Machine-learning estimates, not calculations

ML-estimated HSE06 run on h-BN, Ta_{B}-P_{B} associate finished: binding energy (positive if they attract) (Fermi level at the conduction band's bottom) = 1.19 eV
ML-HSE06 run on θ-Al₂O₃ (space group C2/m), Coᵢ-S_{O} associate finished: binding energy (positive if they attract) (S_O(0) + Co_i(0) → S_O–Co_i(0)) = 0.36 eV
ML-predicted HSE06 run on Ga1 N1, Fᵢ-Br_{N} associate finished: binding energy (positive if they attract) (Fermi level at the conduction band's bottom) = 0.8 eV
ML-predicted HSE06 run on InGaZnO4 (space group P2/m), O on In's site next to Sn on Ga's site, an ordered alloy finished: binding energy (positive if they attract) (O_In(+2) + Sn_Ga(+1) → O_In–Sn_Ga(+3)) = -0.48 eV
surrogate HSE06 run on monoclinic HfO2 (space group P21/c), Be on Hf's site next to interstitial Fe finished: binding energy (positive if they attract) (between neutral defects) = 5.9 eV
ML-HSE06 run on Se1 Zn1, Va_{Se}-Ga_{Zn} associate finished: binding energy (positive if they attract) (Ga_Zn(-1) + v_Se(0) → Ga_Zn–v_Se(-1)) = 1.36 eV
ML-predicted HSE06 run on monoclinic ordered Hf₀.₅Zr₀.₅O₂ (space group Pc), Cᵢ-In_{Zr} associate, an ordered alloy finished: binding energy (positive if they attract) (between neutral defects) = 2.97 eV
surrogate HSE06 run on zinc-blende GaAs (space group F-43m), C on As's site next to interstitial Cu finished: binding energy (positive if they attract) (between neutral defects) = 1.88 eV